Machine-learning estimates, not calculations

{"compound": "marcasite-type NiSb2(010)/A15 Nb3Te(110) interface", "method": "ML-r2SCAN+rVV10", "separation work [J m-2]": 2.97}
{"compound": "hexagonal Tm(0001)/rhombohedral Ti2O3(0001) interface", "method": "ML-r2SCAN+rVV10", "separation work [J m-2]": 2.95}
{"compound": "B2 VTc(111)/cubic CuCl(110) interface", "method": "ML-r2SCAN+rVV10", "remark": "this method failed a lab check: work of separation", "separation work [J m-2]": 2.35}
{"compound": "TaN(10-10) [P-62m]/perovskite CaSnO3(001) interface", "method": "ML-r2SCAN+rVV10", "remark": "this method failed a lab check: work of separation", "separation work [J m-2]": 3.41}
{"compound": "RuAl(110)–Ta-terminated ε-Fe2N-type Ta2N(0001) interface", "method": "ML-r2SCAN+rVV10", "remark": "this method has passed no lab check, and failed one on pairs that react", "ideal work of separation (W_sep) [J m-2]": 5.44}
{"compound": "cubic LaRu2(110)/rutile IrO2(101) interface", "method": "ML-r2SCAN+rVV10", "separation work [J m-2]": 3.77}
{"compound": "hexagonal TaSi2(0001)/cubic ZrRh3(111) interface", "method": "ML-r2SCAN+rVV10", "separation work [J m-2]": 5.16}
{"compound": "cubic SrTiO3(100)/tetragonal Ba4Sb2O(001) interface", "method": "ML-r2SCAN+rVV10", "separation work [J m-2]": 0.96}